Neural-network predictions for possibly hypothetical materials (not first-principles results)

Calculations on trigonal SrPtSeO6 (P312) with ML-r2SCAN yield an E_b (electron polaron) of 170 meV.

Calculations on trigonal Cs2As6Ge3S14 (P-3m1) with ML-r2SCAN yield a r²SCAN bandgap excluding SOC of 1.7 eV.